ML estimates for possibly hypothetical materials (not first-principles results)

Compound & Method & Remark & Formation energy per atom [eV atom⁻¹] \\
\hline
85.1SiO$_2$·12.1Al$_2$O$_3$·2.9La$_2$O$_3$ glass & ML-DFT-r2SCAN & a learned potential made the glass & -2.99 \\